Estimated by a model fitted to DFT

{"compound": "Pnma SrHfO3(010) on top of R-3m CuAlO2(01-12)", "method": "ML-estimated r2SCAN+rVV10", "work of interfacial separation [J/m2]": 1.8}
{"compound": "Cu(111) bonded to Sb2O3(100)", "method": "ML-estimated r2SCAN+rVV10", "remark": "this method failed a lab check: a work of adhesion's change between two substrates", "work of separation (WoS) [J/m2]": 0.5}
{"compound": "P4/nmm BiOF(001) on top of Pnnm OsP2(101)", "method": "ML-estimated r2SCAN+rVV10", "work of interfacial separation [J/m2]": 0.6}
{"compound": "Fm-3m Yb(111) on top of P42/mnm SnO2(100)", "method": "ML-estimated r2SCAN+rVV10", "remark": "this method failed a lab check: work of separation", "work of interfacial separation [J/m2]": 2.9}
{"compound": "P63/mmc Ti3AlC2(0001) on top of Fd-3m HfW2(111)", "method": "ML-estimated r2SCAN+rVV10", "work of interfacial separation [J/m2]": 5.6}
{"compound": "Cmcm Pd3Te2(110) on top of I4/mmm TaNi2(110)", "method": "ML-estimated r2SCAN+rVV10", "work of interfacial separation [J/m2]": 3.1}
{"compound": "Cmc21 Si2N2O(100) on top of Ima2 Ca2Ga2O5(010)", "method": "ML-estimated r2SCAN+rVV10", "work of interfacial separation [J/m2]": 3.7}
{"compound": "P6/mmm VB2(10-12) on top of Fm-3m AcH2(110)", "method": "ML-estimated r2SCAN+rVV10", "work of interfacial separation [J/m2]": 1.9}
{"compound": "Pm-3m ZrRh3(111) on top of P63/mmc MoTe2(0001)", "method": "ML-estimated r2SCAN+rVV10", "remark": "this method failed a lab check: work of separation", "work of interfacial separation [J/m2]": 1.7}
{"compound": "F-43m CdTe(110) on top of P42/mnm MgF2(110)", "method": "ML-estimated r2SCAN+rVV10", "work of interfacial separation [J/m2]": 0.5}
{"compound": "Pnma NiGe(001) on top of I-42m Zr3GeO8(001)", "method": "ML-estimated r2SCAN+rVV10", "remark": "this method failed a lab check: work of separation", "work of interfacial separation [J/m2]": 0.9}
{"compound": "Cmm2 V2MoO8(010) on top of R-3m GaGeTe(0001)", "method": "ML-estimated r2SCAN+rVV10", "work of interfacial separation [J/m2]": 0.3}
{"compound": "Fm-3m Cu(111) on top of Fm-3m Ag(100)", "method": "ML-estimated r2SCAN+rVV10", "work of interfacial separation [J/m2]": 2.6}
{"compound": "Immm V3B4(001) on top of P4/nmm NaMgAs(101)", "method": "ML-estimated r2SCAN+rVV10", "remark": "this method failed a lab check: work of separation", "work of interfacial separation [J/m2]": 1.5}
{"compound": "Fm-3m LaTe(100) on P63/mmc Ti2GaC(0001)", "method": "ML-estimated r2SCAN+rVV10", "work of interfacial separation [J/m2]": 2}
{"compound": "P63/mmc AlTi4N3(0001) on top of Pm-3m TiIr3(110)", "method": "ML-estimated r2SCAN+rVV10", "work of interfacial separation [J/m2]": 5.9}
{"compound": "Pm-3m LaCd(110) on top of R-3m Sb(0001)", "method": "ML-estimated r2SCAN+rVV10", "work of interfacial separation [J/m2]": 1.2}
{"compound": "P-3m1 Ni2In3(01-11) on Ccce AuSn4(110)", "method": "ML-estimated r2SCAN+rVV10", "work of interfacial separation [J/m2]": 1.5}
{"compound": "P213 RhSi(110) on top of P-62m TaN(10-10)", "method": "ML-estimated r2SCAN+rVV10", "work of interfacial separation [J/m2]": 3.3}
{"compound": "P63/mmc Ti2GaN(0001) on top of P213 PdGa(111)", "method": "ML-estimated r2SCAN+rVV10", "work of interfacial separation [J/m2]": 4}
{"compound": "P-6m2 WC(10-10) on top of P63/mmc Ti2AlN(10-10)", "method": "ML-estimated r2SCAN+rVV10", "work of interfacial separation [J/m2]": 3.1}
{"compound": "Im-3m Fe(111) on top of P-3m1 BaMg2Sb2(0001)", "method": "ML-estimated r2SCAN+rVV10", "remark": "this method failed a lab check: work of separation", "work of interfacial separation [J/m2]": 2}
{"compound": "Fm-3m ThN(111) on top of Pm-3n Nb3Pt(100)", "method": "ML-estimated r2SCAN+rVV10", "work of interfacial separation [J/m2]": 3.5}
{"compound": "Fm-3m Cu(111) on top of Pm-3m YMg(110)", "method": "ML-estimated r2SCAN+rVV10", "work of interfacial separation [J/m2]": 2.8}
{"compound": "Fm-3m Ag(111) on top of Pm-3m CsCl(110)", "method": "ML-estimated r2SCAN+rVV10", "remark": "this method failed a lab check: work of separation", "work of interfacial separation [J/m2]": 0.4}
{"compound": "P42/mnm CrO2(100) on top of P-6m2 WC(11-20)", "method": "ML-estimated r2SCAN+rVV10", "work of interfacial separation [J/m2]": 2.7}
{"compound": "Pmn21 Ag3PS4(100) on top of F-43m Li2AgSb(110)", "method": "ML-estimated r2SCAN+rVV10", "work of interfacial separation [J/m2]": 1}
{"compound": "Cmcm Hf3AlN(001) on top of C2/c SnNb2O6(100)", "method": "ML-estimated r2SCAN+rVV10", "remark": "this method failed a lab check: work of separation", "work of interfacial separation [J/m2]": 1.7}
{"compound": "Tl(0001) bonded to B-ended Ta2B(001)", "method": "ML-estimated r2SCAN+rVV10", "remark": "this method has passed no lab check, and failed one on pairs that react", "work of separation (WoS) [J/m2]": 1.6}
{"compound": "Im-3m W(110) on top of P213 FeSi(100)", "method": "ML-estimated r2SCAN+rVV10", "remark": "this method failed a lab check: work of separation", "work of interfacial separation [J/m2]": 5}
{"compound": "Al(001) bonded to Li2O(110)", "method": "ML-estimated r2SCAN+rVV10", "remark": "this method failed a lab check: a work of adhesion's change between two substrates", "work of separation (WoS) [J/m2]": 1.5}
{"compound": "P6/mmm HfB2(10-11) on top of Pm-3m ThRh3(100)", "method": "ML-estimated r2SCAN+rVV10", "work of interfacial separation [J/m2]": 5.2}